a V₈N(110)/AlInAs₂(001) [zincblende (100)] stack was studied in ML-r²SCAN+rVV10 with HSE06 band edges (remark: this method failed a lab check), where its electron Schottky barrier equals 0.60 eV.
A (110)-oriented surface of SnZn₂Te₄ (space group I4̄2m, No. 121) (from the bulk band edges) was studied in ML-HSE06 hybrid DFT, where its E_vac − E_VBM equals 5.68 eV.
Within ML-r²SCAN+rVV10 with HSE06 band edges, R-3m RbLuO2(10-14) on I-42d SiO2(110) is found to have a valence band offset of RbLuO₂ with respect to SiO₂ of 3.47 eV.
Within ML-r²SCAN+U, Bi2MnNiO6 (space group R3) is found to have an electron band mass of 0.80 mₑ.
Within ML-r2SCAN meta-GGA, the (001) surface of La3Sn (space group Pmmn) is found to have an Ead of O using r²SCAN of -3.41 eV.
Within ML-r2SCAN meta-GGA, Hg₃TlNb₃Te₈ (space group P3̄, No. 147) is found to have a resistivity ρ at 300 K of 175 micro-ohm cm.
Within ML-r²SCAN+rVV10, the AuIn₂(111)/1L-PtS₂ junction is found to have a work of separation without relaxation of 0.61 J/m2.
Within ML-r2SCAN meta-GGA, In₂Zn₃Sc₁₅Mg₃Hf₆ (space group R3̄m, No. 166) is found to have a bulk modulus B0 of 72 GPa.
Within ML-r2SCAN meta-GGA, CdRbCs₂H₅ (space group I4/mcm, No. 140) is found to have an effective mass (holes) of 1.01 mₑ.
AuAsS₄ (space group P1̄, No. 2) was studied in ML-r²SCAN+rVV10, where its ΔEf equals -0.03 eV atom⁻¹.
Ir₁₆CuY₇O₄₈ (space group P31m, No. 157) was studied in ML-r2SCAN meta-GGA, where its ε(0) equals 21.5.
non-crystalline magnesium silicon lanthanum oxide (Mg₀.₅₃Si₀.₃₆La₀.₁₁O₁.₄₁₅) was studied in ML-r2SCAN meta-GGA (remark: a learned potential made the glass), where its formation energy per atom equals -3.04 eV atom⁻¹.
Within ML-r²SCAN with HSE06 band edges, the V₃Ir/Si(100) metal-semiconductor junction (remark: this method failed a lab check) is found to have an electron Schottky barrier of 0.55 eV.
Within ML-r²SCAN+D3, non-crystalline Te-Si-Ga (28 at.% Si and 25 at.% Ga, balance Te) (remark: a learned potential made the glass) is found to have a formation energy per atom of -0.16 eV atom⁻¹.
HfGeAs (space group P4/nmm, No. 129) was studied in ML-r²SCAN, quasi-harmonic to first order, where its αV/3 at room temperature (r2SCAN) equals 10.6 ppm/K.
Within ML-HSE06 hybrid DFT, LiNpPaI5Br3 (space group Pm) is found to have an ε_inf of 4.09.